{"compound": "Pt3Zr4(0 1 7) surface", "space_group": "Immm", "method": "ML-RPBE", "RPBE ΔE_ads(*H) [eV]": -0.79}
{"compound": "uranium diarsenide(2 1 0) surface", "space_group": "Fm-3m", "method": "an ML model of the study of adsorption in HSE06+D4 (starting from r2SCAN's structures)", "HSE06-D4 adsorption energy of OH [eV]": -0.93}
{"compound": "La2FeAgC(1 0 0) surface", "space_group": "P-1", "method": "ML-DFT-r2SCAN", "r²SCAN adsorption energy of COOH [eV]": -2.53}
{"compound": "CuAgPt2Se2(1 1 1) surface", "space_group": "Cm", "method": "ML-DFT-r2SCAN", "r²SCAN adsorption energy of H2O [eV]": -0.61}